1. Mg2La on α-Ga2O3(0001): ML-r2SCAN with HSE06 band edges (remark: this method failed a lab check) n-type Schottky barrier height -0.15 eV
2. C8H6Br2Cl2CuN4 in P21/c: ML-r2SCAN+rVV10 electron effective mass 14.1 m0